| compound | symmetry | case | functional | remark | result |
|---|---|---|---|---|---|
| ZnCdS2 | P-4m2, no. 115 | temperature: 300 | ML-r2SCAN+rVV10 | - | directionally averaged lattice thermal conductivity κ_l at 300 K for a monoisotopic composition (Peierls–Boltzmann equation, r2SCAN) 14.5 W/(m·K) |
| LaSi2 contact on F-terminated diamond(111) | - | - | ML-r2SCAN with HSE06 band edges | this method failed a lab check | barrier height Φ_Bn 0.35 eV |
| Mg6YLa | R-3m, no. 166 | - | ML-r2SCAN+D4 | - | predicted energy gap 0.00 eV |
| AlPON2 | C2/c, no. 15 | (110)-oriented surface | ML-r²SCAN | - | surface energy σ 1.52 J/m2 |
| ZnSnP2(110) (I-42d) covered by KCl(100) (Fm-3m) | - | - | ML-r2SCAN+rVV10 with HSE06 band edges | - | E_v(KCl) - E_v(ZnSnP2) -2.86 eV |
| amorphous Y60B40 oxynitride with 47% N | - | - | ML-r2SCAN with HSE06's shift | a learned potential made the glass; this method failed a lab check | predicted optical gap E_opt from Tauc extrapolation 3.82 eV |
| Ba3Sr2Mg3 | Immm | - | ML-r²SCAN | - | E_form -0.01 eV/atom |
| Al6LuK4Fr2Br21Cl6 | P21/m, no. 11 | - | ML-r2SCAN+rVV10 | - | hole mass 7.9 m_0 |
| Pb3Cu4Si | P21/m, no. 11 | - | ML-r²SCAN | - | predicted energy gap 0.00 eV |
| ScAgP2O7 | C2, no. 5 | - | ML-r²SCAN | - | hole mass 5.1 m_0 |
| Aea2 Si2CN4(100) on P63/mmc BN(0001) | - | - | ML-r2SCAN+rVV10 | this method failed a lab check | interface separation energy 0.29 J/m2 |
| CuFeTiSc3O9 | P-1, no. 2 | (100)-oriented surface | ML-r2SCAN+U | - | surface energy σ 1.13 J/m2 |
| Pa7Co9N24 | R3, no. 146 | - | ML-r²SCAN | - | E_form -0.69 eV/atom |
| CdLa2Se4 | P4/mmm, no. 123 | Se vacancy diffusion, path: the easiest | ML-HSE06 on a learned potential's paths | - | migration energy barrier 0.75 eV |
| amorphous Al42K39Si19 oxide | - | - | ML-r2SCAN+rVV10 | a learned potential made the glass | modulus of elasticity in tension 50.5 GPa |
| ZnGaSiIr3 | P4/mmm | - | ML-PBEsol | - | electrical resistivity at 300 K 7.5 μΩ-cm |
| Ti2Mg2SrO7 | Imm2, no. 44 | - | ML-r²SCAN | - | low-frequency dielectric constant 38.5 |
| CsYSc2Sb2Te2 | R-3m | - | ML-HSE06 | - | predicted energy gap 0.10 eV |
| ZrInCuSe3 | Cmcm, no. 63 | Nb-on-Zr substitution | ML-HSE06 | further charges may be stable | (0/−1) acceptor level above the valence band 0.69 eV |
| AlAs0.625Sb0.375/Al0.6875Ga0.3125As heterojunction, coherently strained to (001)-oriented InP | - | - | ML-HSE06 + SOC | this method failed a lab check | E_v(AlAs0.625Sb0.375) - E_v(Al0.6875Ga0.3125As) 0.14 eV |
| β-Ga2O3/β-Al1.5Ga0.5O3 heterojunction, coherently strained to (001)-oriented β-Ga2O3 | - | - | an ML model of a dielectric-dependent hybrid + SOC | this method failed a lab check | E_v(β-Ga2O3) - E_v(β-Al1.5Ga0.5O3) 0.28 eV |
| amorphous lanthanum silicon yttrium oxide (La0.73Si0.24Y0.03O1.62) | - | - | ML-r²SCAN | a learned potential made the glass | ΔE_f -3.47 eV/atom |
| RuSrF6 | R-3, no. 148 | - | ML-r²SCAN | without LO-TO splitting | top zone-centre optical mode 618 cm-1 |
| Al0.6875Ga0.3125P/Al0.375Ga0.625P heterojunction, coherently strained to (001)-oriented GaAs | - | - | ML-HSE06 + SOC | this method failed a lab check | E_c(Al0.375Ga0.625P) - E_c(Al0.6875Ga0.3125P) 0.11 eV |